Estimates, from a fitted model

Columns: ML-estimated surface electron affinity [electronvolts]; ML-estimated total thermal conductivity [W/(cm K)]; ML-estimated static dielectric constant
orthorhombic SnH5CI3Br2 (space group Amm2, #38) 3.56, 0.0071, 7.4
CsK2Cr2As3 2.05, 0.0185, 12.3
Rb7La2Br13 1.20, 0.0059, 6.2
Zr1.03O0.08Se1.92 5.07, 0.0490, 38.7
RbK2P 1.14, 0.0092, 13.7
Eu2H7Na3 2.13, 0.0383, 9.3
Te0.11S0.89 3.94, 0.0134, 8.1
VFe4O7 3.76, 0.0403, 19.3
Dy2In3P5 3.87, 0.0427, 17.4
SnH6CNF3 2.39, 0.0107, 7.1
PrFe3O6 3.31, 0.0432, 19.3
Sr2LiCCl3N2 1.32, 0.0131, 8.5
Y2Hf3N6 2.64, 0.0405, 42.5
BrCl3 (bromine trichloride) 4.27, 0.0106, 3.69
CsTaCN3 1.91, 0.0259, 15.0
GeH5CBr3N2 3.46, 0.0120, 4.83